VRh on O-terminated diamond(001) by ML-r²SCAN with HSE06 band edges (remark: this method failed a lab check) → n-type Schottky barrier height 3.06 eV
Si₂₇.₅Sr₈.₇O₆₃.₈ glass by ML-r2SCAN (remark: a learned potential made the glass) → estimated band gap (tail states included) 4.32 eV
triclinic NiTiSnO₁₀V₂ [P-1, no. 2] by ML-r²SCAN+rVV10, averaged at 300 K → direction-averaged hole mass 4.7 m₀
monoclinic Sr₃Ra₂P₃H [C2/m, no. 12], (001) face by ML-r2SCAN → IP 2.56 eV
monoclinic CdNi₂GeTeSe₃ [Cm, no. 8] by ML-r²SCAN+rVV10 (remark: without LO-TO splitting) → top zone-centre optical mode 265 cm⁻¹
KCu2MoCl8 [P-1] by ML-r²SCAN+U+rVV10 → estimated E_gap 0.55 eV
calcium-zirconium-boron glass (55 at.% Ca, 10 at.% Zr and 35 at.% B) by ML-r2SCAN (remark: a learned potential made the glass) → mass density (ρ) 2.24 g/cm³
lithium-selenium-sulfur glass (40 at.% Li, 42 at.% Se and 18 at.% S) by ML-r2SCAN (remark: a learned potential made the glass) → ε_s 11.0
trigonal PtY₂LuC [P3m1, no. 156], (10-13) face by ML-r2SCAN → work function Φ 3.00 eV
GdGaTe2 [Pmc21] by ML-HSE06 → estimated E_gap 0.35 eV
Cu(111) on top of Y₂O₃(110) by ML-r²SCAN+rVV10 (remark: this method failed a lab check) → work of separation W_sep 1.12 J/m2
orthorhombic BeCs₂F₄ [Pnma, no. 62] by ML-r2SCAN → static dielectric constant ε_0 6.7